Machine-learning estimates, not calculations

Q: What does ML-HSE06 give for a Zn_i interstitial beside a Cu_i interstitial in zinc-blende ZnSe?
A: The binding energy evaluated at the valence band's top is -0.57 eV.

Task: estimate the ML-HSE06 result for Ba on C's site next to a vacancy of C in 3C-SiC (F-43m) (remark: shallow levels aren't counted).
Answer: 0/-1 level, VBM-referenced 1.99 eV

Task: estimate the ML-estimated r2SCAN result for interstitial S atoms, q = +2 in SnO (P4/nmm) (tetragonal).
Answer: migration barrier 1.11 eV

Task: estimate the surrogate HSE06 result for interstitial H beside a W atom occupying a Hf site in polar orthorhombic HfO2 (Pca21) (remark: shallow levels aren't counted).
Answer: charge transition level (-3/-4) below the conduction band minimum 0.81 eV

Q: What does ML-predicted r2SCAN give for interstitial W in charge state +3 in cuprite Cu2O?
A: The migration barrier is 1.41 eV.

Task: estimate the ML-HSE06 result for a single Mo atom replacing Al and S occupying one O site side by side in θ-Al2O3 (C2/m).
Answer: binding energy associated with Mo_Al(+2) + S_O(0) → Mo_Al–S_O(+2) 0.49 eV

Task: estimate the surrogate HSE06 result for the nearest-neighbour pair of Al on the In sublattice and Hf at a site normally held by Ga in CuAu-I ordered InGaAs2 (P-4m2) (an ordered alloy).
Answer: binding energy associated with Al_In(0) + Hf_Ga(+1) → Al_In–Hf_Ga(+1) -0.01 eV

Q: What does surrogate HSE06 give for I at a site normally held by Si in the first coordination shell of As at a site normally held by Si in diamond cubic Si?
A: The pair binding energy for a Fermi level at the valence band's top is -0.79 eV.

Q: What does ML-predicted HSE06 give for Re on Si's site next to Sc on Si's site in sinoite (Si2N2O)?
A: The binding energy of the complex formed via Re_Si(+2) + Sc_Si(0) → Re_Si–Sc_Si(+2) is 1.56 eV.

Task: estimate the estimated HSE06 result for Ge on Zr's site next to Y on Zr's site in HfZrO4 (Pc) (an ordered alloy).
Answer: binding energy (positive if they attract) (Fermi level at the conduction band's bottom) -0.18 eV

Q: What does surrogate HSE06 give for the +3 state of interstitial Sc in AlN (wurtzite)?
A: The hopping barrier for long-range diffusion is 1.74 eV.

Q: What does ML-predicted HSE06 give for the Cl_i defect and the N interstitial side by side in diamond-cubic Ge (Fd-3m) (remark: shallow levels aren't counted)?
A: The depth of the +2/0 level below the CBM is 0.72 eV.

Q: What does surrogate HSE06 give for Al on Hf's site next to a vacancy of Si in hafnon, HfSiO4 (remark: shallow levels aren't counted)?
A: The transition level for +1/0 relative to the VBM is 0.71 eV.

Task: estimate the ML-predicted HSE06 result for a Co atom at an interstitial site next to a F atom at an interstitial site in wurtzite GaN.
Answer: binding energy (positive if they attract) (Fermi level at the valence band's top) 0.45 eV

Q: What does surrogate HSE06 give for B substituting for Be paired with substitutional Se on the O sublattice in wurtzite BeO (remark: shallow levels aren't counted)?
A: The ε(-3/-4) above the valence band maximum is 8.98 eV.

Q: What does ML-HSE06 give for Se on P's site next to Se on P's site in zinc-blende GaP (F-43m)?
A: The energy lowering upon pairing, Se_P(+1) + Se_P(+1) → Se_P–Se_P(+2) is -0.36 eV.

Q: What does ML-estimated HSE06 give for a complex of Ga in place of one C atom and substitutional Mo on the C sublattice in diamond?
A: The binding energy (positive if they attract) (Ga_C(-1) + Mo_C(0) → Ga_C–Mo_C(-1)) is 0 eV.

Q: What does ML-predicted HSE06 give for substitutional Te on the As sublattice paired with a Cl atom at an interstitial site in zinc-blende GaAs (F-43m)?
A: The binding energy (positive if they attract) (Te_As(+1) + Cl_i(+1) → Te_As–Cl_i(+2)) is -0.22 eV.

Task: estimate the estimated HSE06 result for the N_O-N_i complex in monoclinic ZrO2 (remark: shallow levels aren't counted).
Answer: ε(+6/+4) referenced to the valence band edge 0.81 eV

Task: estimate the ML-HSE06 result for the nearest-neighbour pair of Mg occupying one Si site and one Ga atom in place of a host O atom in α-quartz SiO2.
Answer: binding energy (Fermi level at mid-gap) 4.1 eV

Q: What does ML-estimated HSE06 give for the first-neighbour pair formed by substitutional As on the La site and substitutional As on the La site in rhombohedral perovskite LaAlO3?
A: The binding energy with pair and constituents neutral is 0.9 eV.

Q: What does estimated r2SCAN give for the 0 state of vacancy-mediated W_Y (V_Y partner) in bixbyite Y2O3?
A: The activation energy for migration is 3.34 eV.

Q: What does ML-estimated HSE06 give for Al on W's site next to C on S's site in tungstenite (WS2) (P63/mmc) (remark: shallow levels aren't counted)?
A: The -1/-2 charge-state transition energy above the VBM is 0.83 eV.

Task: estimate the estimated HSE06 result for a nearest-neighbor pair of a La vacancy and a Cd atom occupying a La site in hexagonal La2O3 (P-3m1).
Answer: energy gain upon Cd_La(-1) + v_La(-1) → Cd_La–v_La(-2) 0.44 eV

Q: What does ML-HSE06 give for an interstitial Cl atom and Mg substituting for Zn side by side in wurtzite ZnO?
A: The binding energy of the +1 complex is 0.13 eV.

Task: estimate the estimated HSE06 result for K on In's site next to Zn on In's site in bixbyite In2O3 (Ia-3) (remark: shallow levels aren't counted).
Answer: thermodynamic 0/-1 level above the valence band 1.06 eV

Q: What does ML-predicted HSE06 give for substitutional Ga on the Zn site in the first coordination shell of C on the Zn sublattice in zinc-blende ZnTe (remark: shallow levels aren't counted)?
A: The ε(+3/+1) above the valence band maximum is 0.5 eV.